Machine-learning estimates for materials that may not exist:

[ML-r2SCAN] VPd3 on BP(001): interface energy = 0.89 J/m²
[ML-r2SCAN] HfOs on CdSe(000-1): interface energy = 0.46 J/m²
[ML-r2SCAN] Ti5Si3 on BAs(110): interface energy = 0.88 J/m²
[ML-r2SCAN] Pd3Pb on SiGe(110): interface energy = -0.45 J/m²
[ML-r2SCAN] LaPt2 on AlGaN2(10-10): interface energy = 1.06 J/m²
[ML-r2SCAN] Ta3B4 on Si(110), with interfacial Zn: interface energy = 1.45 J/m²
[ML-r2SCAN] WB2 on O-terminated diamond(111): interface energy = -3.24 J/m²
[ML-r2SCAN] HfIr3 on AlGaAs2(110): interface energy = 0.73 J/m²